Approximate values from a learned model for known or invented materials.

crystal  space group  theory  polaronic binding energy of a conduction electron [meV]
Ag2CdGeSe3S  Cm  ML-DFT (r2SCAN)  5
triclinic Sr3Ga3N5  P-1  ML-DFT (r2SCAN)  51
triclinic Zn(OH)2  P-1  ML-r²SCAN+rVV10 and r²SCAN  121
rhombohedral SrLaSbS  R3m  ML-r²SCAN+rVV10 and r²SCAN  25
CaAc2O4  C2/m  ML-DFT (r2SCAN)  142
orthorhombic Ag2GeSe2Te  Cmc21  ML-r²SCAN+rVV10 and r²SCAN  3
monoclinic Rb5Li6B11Se22  C2  ML-DFT (r2SCAN)  72
cubic Sr4Al6S12Se  I-43m  ML-DFT (r2SCAN)  59
rhombohedral Bi2TeS2  R-3m  ML-r²SCAN+rVV10 and r²SCAN  15
monoclinic C13H17FO2  C2  ML-r²SCAN+rVV10 and r²SCAN  160
tetragonal La2Hf2O5Te2  I4/mmm  ML-DFT (r2SCAN)  99
rhombohedral RhBiO3  R-3c  ML-DFT (r2SCAN)  44